Within ML-PBEsol with spin–orbit coupling, Cu8Se5S (F-43m) is found to have an electrical resistivity at 300 K of 65 μΩ·cm.
H2Lu3Pd6Pt2 (P-31m) was studied in ML-r2SCAN, where its electrical resistivity at 300 K equals 20.6 μΩ·cm.